Calculated results with some random noise added

cubic boron nitride, Mg_B-O_N pair | approximate DFT-HSE06 (remark: at or just beyond a band edge in HSE06) | (0/2-) transition level above the valence band 6.12 eV